Sr9In2Bi4O18 [P1]; ML-r2SCAN meta-GGA; energy spacing of the two uppermost valence bands: 0.148 eV
Se16F32Cl6NiO14 [P-1]; ML-r2SCAN+rVV10; valence band DOS mass: 8.0 m0
Lu7Ni2Te2 [Imm2]; ML-r2SCAN meta-GGA; g(EF): 0.683 per eV per atom
In0.1875Ga0.8125As/AlP0.625Sb0.375 interface, pseudomorphic on In0.25Ga0.75As(001); ML-HSE06+SOC; estimated bandgap of In0.1875Ga0.8125As: 0.92 eV
CoPt3Si2 [Ibam]; ML-r2SCAN meta-GGA; Re εr at 633 nm wavelength: 5.1
Rh3Cr3SiGa2 [P-62m]; ML-r2SCAN meta-GGA; atomisation energy per atom: 4.58 eV/atom
In2CoNi3Ru2C2 [P4/mmm]; ML-r2SCAN meta-GGA; centroid of the phonon DOS: 251 cm^-1
CaSc2SnO6 [Pm]; ML-r2SCAN shifted to the HSE06 gap; direct absorption edge (α = 10 μm⁻¹): 6.09 eV